Estimated by a model fitted to DFT

h-BN (space group P63/mmc, hexagonal), F–K defect pair (F_N–K_i)
functional: ML-HSE06
remark: shallow levels aren't counted
(2+/+) defect level above the top of the valence band: 1.61 eV

cubic C (space group Fd-3m, cubic), Be–Zn defect pair (Be_C–Zn_C)
functional: ML-estimated HSE06
remark: shallow levels aren't counted
(0/-) defect level above the top of the valence band: 2.04 eV

monoclinic ordered Hf0.5Zr0.5O2 (space group Pc, monoclinic), S–Sc defect pair (S_O–Sc_Hf), an ordered alloy
functional: ML-predicted HSE06
remark: shallow levels aren't counted
(7+/5+) defect level above the top of the valence band: 0.71 eV

monoclinic ZrO2 (space group P21/c), Li on Zr's site next to interstitial Cu
functional: ML-predicted HSE06
remark: shallow levels aren't counted
(2+/+) defect level above the top of the valence band: 0.78 eV

monoclinic ZnGaInO4 (space group P2/m, monoclinic), Ag–S defect pair (Ag_Ga–S_O), an ordered alloy
functional: surrogate HSE06
remark: shallow levels aren't counted
(4+/2+) defect level above the top of the valence band: 0.82 eV

monoclinic HfO2 (space group P21/c), Be on Hf's site next to interstitial C
functional: ML-HSE06
remark: shallow levels aren't counted
(4+/2+) defect level above the top of the valence band: 0.32 eV

Cu2O (space group Pn-3m), Hf on Cu's site next to Sb on Cu's site
functional: surrogate HSE06
remark: shallow levels aren't counted
(3+/2+) defect level above the top of the valence band: 0.3 eV

tetragonal HfSiO4 (space group I41/amd, tetragonal), In–N defect pair (In_Si–N_O)
functional: estimated HSE06
remark: shallow levels aren't counted
(2+/+) defect level above the top of the valence band: 1.54 eV

zircon-type ZrSiO4, Cd–Cl defect pair (Cd_Zr–Cl_i)
functional: ML-HSE06
remark: shallow levels aren't counted
(-/2-) defect level above the top of the valence band: 4.24 eV

AlN, Na–Ti defect pair (Na_Al–Ti_Al)
functional: ML-HSE06
remark: shallow levels aren't counted
(-/2-) defect level above the top of the valence band: 4.72 eV

fluorite CaF2, Br–N defect pair (Br_F–N_i)
functional: estimated HSE06
remark: shallow levels aren't counted
(2+/+) defect level above the top of the valence band: 2.39 eV

3C-SiC (space group F-43m, cubic), substitutional Al impurity at the Si site complexed with a substitutional vanadium impurity at the C site
functional: ML-HSE06
remark: shallow levels aren't counted
(+/0) defect level above the top of the valence band: 0.99 eV

α-quartz SiO2, As–Cu defect pair (As_O–Cu_i)
functional: estimated HSE06
remark: shallow levels aren't counted
(2+/+) defect level above the top of the valence band: 1.3 eV

rutile GeO2 (space group P42/mnm, tetragonal), Ga–Cu defect pair (Ga_Ge–Cu_i)
functional: surrogate HSE06
remark: shallow levels aren't counted
(+/0) defect level above the top of the valence band: 2.32 eV

MgO, C–Mn defect pair (C_Mg–Mn_Mg)
functional: estimated HSE06
remark: shallow levels aren't counted
(2+/+) defect level above the top of the valence band: 3.77 eV

GaN, Cl–Ga defect pair (Cl_i–Ga_i)
functional: ML-estimated HSE06
remark: shallow levels aren't counted
(4+/3+) defect level above the top of the valence band: 0.9 eV

rhombohedral AlLaO3 (space group R-3c, rhombohedral), Hf–Li defect pair (Hf_La–Li_La)
functional: ML-HSE06
remark: shallow levels aren't counted
(+/0) defect level above the top of the valence band: 0.54 eV

ZnO, Al–N defect pair (Al_Zn–N_O)
functional: ML-predicted HSE06
remark: shallow levels aren't counted
(+/0) defect level above the top of the valence band: 0.57 eV

2H-WS2 (space group P63/mmc, hexagonal), Sr–vacancy defect pair (Sr_W–V_W)
functional: ML-HSE06
remark: shallow levels aren't counted
(-/2-) defect level above the top of the valence band: 0.94 eV

anatase TiO2 (space group I41/amd, tetragonal), vacancy–Cr defect pair (V_O–Cr_i)
functional: ML-estimated HSE06
remark: shallow levels aren't counted
(6+/5+) defect level above the top of the valence band: 1.46 eV

zinc-blende InP (space group F-43m), vacancy of P next to interstitial Cr
functional: estimated HSE06
remark: shallow levels aren't counted
(+/0) defect level above the top of the valence band: 0.92 eV

sapphire (Al2O3), Se–Ti defect pair (Se_O–Ti_Al)
functional: ML-predicted HSE06
remark: shallow levels aren't counted
(4+/3+) defect level above the top of the valence band: 0.03 eV

beta-Ga2O3 (space group C2/m), As on O's site next to interstitial Li
functional: estimated HSE06
remark: shallow levels aren't counted
(4+/2+) defect level above the top of the valence band: 1.35 eV

ceria (CeO2), N–vacancy defect pair (N_O–V_Ce)
functional: ML-HSE06
remark: shallow levels aren't counted
(-/5-) defect level above the top of the valence band: 2.65 eV